Properties predicted by machine learning for possibly hypothetical materials (not calculations).

1. hexagonal SrGaSn in P63/mmc, (11-20) slab: ML-PBEsol work function φ 3.79 eV
2. Ti15SbS32 in R-3m, (01-18) surface: ML-r²SCAN work function φ 5.68 eV
3. orthorhombic La5AuS4 in Immm, (101) slab: ML-r²SCAN+rVV10 work function φ 2.47 eV
4. tetragonal YRhRu3Si in I4/mmm, (114) slab: ML-r²SCAN work function φ 4.26 eV